Machine-learning estimates, not calculations

Task: estimate the ML-estimated r2SCAN+rVV10 result for the Fm-3m La(111)/Pnma SnSe(100) interface (remark: this method failed a lab check: work of separation).
Answer: interface separation energy 1.8 J m-2

Task: estimate the ML-estimated r2SCAN+rVV10 result for the Fm-3m YH2(110)/Pm-3m PrHg(110) interface.
Answer: interface separation energy 1.8 J m-2

Q: What does ML-estimated r2SCAN+rVV10 give for the Pm-3m TbMg(110)/Fm-3m ScSe(100) interface?
A: The interface separation energy is 1.4 J m-2.

Task: estimate the ML-estimated r2SCAN+rVV10 result for the Fm-3m Cs2GeF6(110)/R-3 Ba2BiSbO6(01-12) interface.
Answer: interface separation energy 0.5 J m-2

Q: What does ML-estimated r2SCAN+rVV10 give for Cmcm Y3Ge4(001) on I4/mmm Pt2Si(101)?
A: The interface separation energy is 2.5 J m-2.

Task: estimate the ML-estimated r2SCAN+rVV10 result for the Pm-3m YB6(111)/P3121 GeO2(10-10) interface (remark: this method failed a lab check: work of separation).
Answer: interface separation energy 2.5 J m-2

Q: What does ML-estimated r2SCAN+rVV10 give for the P6/mmm ScB2(11-20)/Immm Sr2PdO3(001) interface (remark: this method failed a lab check: work of separation)?
A: The interface separation energy is 1.7 J m-2.

Q: What does ML-estimated r2SCAN+rVV10 give for the Fm-3m LaTe(100)/Fm-3m ScSb(100) interface?
A: The interface separation energy is 0.9 J m-2.